Machine-learning estimates, not calculations

ML-predicted r2SCAN+rVV10 predicts that Bi2S3(100) covered by K2HgO2(001) has a W_sep of 0.3 J m-2.